{"compound": "CaSnO3/NaTaO3 heterostructure grown on SrTiO3(001)", "method": "an ML model of a dielectric-dependent hybrid + spin-orbit coupling", "remark": "this method failed a lab check", "hole barrier from the first layer into the second [eV]": -0.4}
{"compound": "amorphous Zn65B27Mo8 oxide", "method": "ML-r²SCAN+rVV10", "remark": "a learned potential made the glass", "formation energy [eV/atom]": -2.0}